| Crystal | Theory | Mass density (ρ) [g/cc] |
|---|---|---|
| glassy Si₀.₆Y₀.₂₇Al₀.₁₃O₁.₁₆N₀.₄₃ | an ML model of a learned potential | 3.4 |
| glassy Si₀.₆₂Al₀.₃₈O₀.₉₆N₀.₅₇ | an ML model of a learned potential | 2.8 |
| amorphous Al76Mg24 oxide | an ML model of a learned potential | 2.9 |
| glassy Si₀.₇₅Ta₀.₂Y₀.₀₅O₁.₄₆N₀.₄₁ | an ML model of a learned potential | 3.7 |
| amorphous Sb51Al35Nd14 oxide | an ML model of a learned potential | 4.5 |
| glassy SiO₂-Y₂O₃-Al₂O₃ (molar ratio 65.8:18.8:15.4) | an ML model of a learned potential | 3.2 |
| glassy Si₀.₈₈Al₀.₀₈Ti₀.₀₄O₁.₀₄N₀.₆₁ | an ML model of a learned potential | 2.6 |
| glassy Se₅₄Ga₃₀As₁₆ | an ML model of a learned potential | 4.5 |
| glassy Te₈₂Ge₁₁Sb₇ | an ML model of a learned potential | 5.7 |
| glassy S₆₀Ge₂₈Te₁₂ | an ML model of a learned potential | 2.9 |
| glassy S₅₀Sb₂₉Te₂₁ | an ML model of a learned potential | 4.5 |
| glassy Si₀.₅₄Sc₀.₃₂Ta₀.₁₄O₁.₁₈N₀.₄₈ | an ML model of a learned potential | 3.9 |
| amorphous Si71Al16Ti13 oxynitride with 34% N | an ML model of a learned potential | 2.7 |
| glassy Se₃₄Ge₂₉Si₁₈As₁₄S₅ | an ML model of a learned potential | 4.0 |
| glassy SiO₂-MgO-Al₂O₃ (molar ratio 62.8:32.5:4.7) | an ML model of a learned potential | 2.5 |
| glassy Si₀.₈₈Al₀.₁₂O₀.₉₇N₀.₆₅ | an ML model of a learned potential | 2.7 |
| glassy Si₀.₅₈Al₀.₄₂O₁.₀₉N₀.₄₇ | an ML model of a learned potential | 2.7 |
| glassy Al₀.₈Si₀.₁₇La₀.₀₃O₁.₀₉N₀.₃₃ | an ML model of a learned potential | 3.1 |
| amorphous As53Ta47 oxide | an ML model of a learned potential | 5.1 |
| amorphous As50Ti24Ta16La10 oxynitride with 11% N | an ML model of a learned potential | 4.9 |
| amorphous Al74Si26 oxynitride with 35% N | an ML model of a learned potential | 2.9 |
| glassy Ga₃₉Se₂₆Te₁₉S₁₁Ge₅ | an ML model of a learned potential | 4.6 |
| glassy S₇₀Si₃₀ | an ML model of a learned potential | 1.8 |
| glassy Si₀.₈₂Y₀.₁₈O₁.₀₈N₀.₅₆ | an ML model of a learned potential | 3.1 |